Approximate values from a learned model for materials that may not exist (not first-principles results):

AgZnGaS3 in Cc by ML-r2SCAN meta-GGA → hole effective mass mp* 1.07 m_e
BeTl4ZnF8 in P2_1/m by ML-r²SCAN+rVV10 → hole effective mass mp* 2.24 m_e
Al0.75In0.25P/Ga0.1875Al0.8125P, coherently strained to (001)-oriented Al0.75Ga0.25P by ML-HSE06 + SOC (remark: this method failed a lab check) → conduction band offset Ec(Al0.8125Ga0.1875P) − Ec(In0.25Al0.75P) 0.02 eV
amorphous Si46B28Ni26 oxide by ML-r²SCAN with HSE06's shift (remark: a learned potential made the glass; this method failed a lab check) → estimated optical band gap (Tauc) 5.39 eV
Sc2Ni3 in I4/mmm by ML-r2SCAN meta-GGA → enthalpy of formation -0.36 eV/atom
monolayer BiOBr on Pd(110) by ML-r²SCAN+rVV10 with HSE06 band edges (remark: this method failed a lab check) → barrier height ΦBn -0.22 eV
MgLaO(BO3) in P-6m2 by ML-r2SCAN meta-GGA → enthalpy of formation -3.15 eV/atom
Na2O(111)/Ru(0001) interface by ML-r²SCAN+rVV10 (remark: this method failed a lab check) → W_sep 0.59 J/m^2
a-Ti0.9Si0.1O2/4H-SiC interface by ML-r²SCAN with hybrid band edges (remark: a learned potential made the glass; this method failed a lab check) → conduction-edge offset (Ti0.9Si0.1O2 relative to 4H-SiC) -0.23 eV
Nb(110)/Y2SiO5(001) by ML-r²SCAN+rVV10 with HSE06 band edges → barrier height ΦBn 2.40 eV
Fr4Zn3F10 in Cmce, (111) surface, from the bulk band edges by ML-HSE06 hybrid DFT → ionization potential 7.17 eV
YIrGe in I41md by ML-r2SCAN meta-GGA → enthalpy of formation -0.94 eV/atom